Estimated by a model fitted to DFT

estimated HSE06 predicts that the Ti-Re pair (Ti_Ga–Re_Ga) in beta-Ga₂O₃ has a binding energy (positive if they attract) (Re_Ga(+1) + Ti_Ga(0) → Re_Ga–Ti_Ga(+1)) of 0.12 eV.
ML-predicted HSE06 predicts that a pair made of boron at the zinc position and sulfur at the oxygen position in InGaZnO4 in P2/m (ordered mixed crystal) (remark: shallow levels aren't counted) has a transition level above valence band (+5/+3) of 0.54 eV.
ML-predicted HSE06 predicts that the Cu-Cl pair (Cuᵢ–Cl_C) in zinc-blende SiC (remark: shallow levels aren't counted) has a transition level above valence band (+1/0) of 2.1 eV.
estimated HSE06 predicts that Asᵢ migration in corundum Al₂O₃ in R-3c (+1 charge state) has a migration barrier of 2.14 eV.
estimated HSE06 predicts that Se on O's site next to a vacancy of O in monoclinic HfO2 in P21/c has a binding energy (positive if they attract) (Se_O(0) + v_O(0) → Se_O–v_O(0)) of 0.66 eV.
ML-estimated HSE06 gives the Ta-Be pair (Ta_Al–Be_Al) in wurtzite AlN in P6₃mc a binding energy (positive if they attract) (Be_Al(-1) + Ta_Al(+2) → Be_Al–Ta_Al(+1)) of 1.23 eV.
ML-estimated HSE06 predicts that Reᵢ migration in monoclinic ZrO₂ in P2₁/c (neutral) has a migration barrier of 2.68 eV.
ML-HSE06 predicts that the C-Fe pair (Cᵢ–Fe_Hf) in HfZrO₄ in Pc (atomically ordered alloy) has a binding energy (positive if they attract) (Fe_Hf(0) + C_i(+4) → Fe_Hf–C_i(+4)) of 0.95 eV.
ML-HSE06 predicts that Sb on B's site next to Se on N's site in h-BN in P63/mmc has a binding energy (positive if they attract) (Sb_B(0) + Se_N(+1) → Sb_B–Se_N(+1)) of 0.75 eV.
estimated HSE06 predicts that the Cl-Sn pair (Clᵢ–Sn_La) in hexagonal La₂O₃ has a binding energy (positive if they attract) (Fermi level at mid-gap) of 0.84 eV.
estimated HSE06 predicts that a vacancy of Ga next to interstitial N in wurtzite GaN in P63mc (remark: shallow levels aren't counted) has a transition level above valence band (-1/-2) of 2.63 eV.
ML-predicted HSE06 predicts that interstitial C next to interstitial F in zinc-blende GaAs in F-43m has a binding energy (positive if they attract) (C_i(0) + F_i(+1) → C_i–F_i(+1)) of 1.45 eV.
estimated HSE06 gives N migration by the vacancy mechanism in ZnO in P63mc (wurtzite, on O's site, paired with a vacancy of O, charge -1) a migration barrier of 2.87 eV.
surrogate HSE06 gives the Sr-Si pair (Sr_La–Si_La) in rhombohedral LaAlO₃ a binding energy (positive if they attract) (Si_La(+2) + Sr_La(-1) → Si_La–Sr_La(+1)) of 0.43 eV.
surrogate HSE06 gives La on Si's site next to Mg on Si's site in β-Si3N4 in P63/m a binding energy (positive if they attract) (La_Si(+1) + Mg_Si(0) → La_Si–Mg_Si(+1)) of 1.64 eV.
ML-predicted HSE06 gives the O-Cr pair (Oᵢ–Crᵢ) in diamond cubic Si (remark: shallow levels aren't counted) a transition level above valence band (+1/0) of 1.13 eV.
ML-estimated HSE06 predicts that the K-W pair (Kᵢ–W_In) in bixbyite In₂O₃ has a binding energy (positive if they attract) (Fermi level at the conduction band's bottom) of -0.58 eV.
ML-predicted HSE06 gives the Cr-Sn pair (Crᵢ–Sn_Si) in sinoite (Si₂N₂O) a binding energy (positive if they attract) (Sn_Si(0) + Cr_i(+1) → Sn_Si–Cr_i(+1)) of 0.33 eV.
ML-predicted HSE06 gives the S-Nb pair (S_O–Nb_Si) in α-quartz SiO₂ a binding energy (positive if they attract) (between neutral defects) of 0.65 eV.
estimated HSE06 predicts that Hf on Sn's site next to Nb on Sn's site in rutile SnO2 in P42/mnm has a binding energy (positive if they attract) (between neutral defects) of 0.16 eV.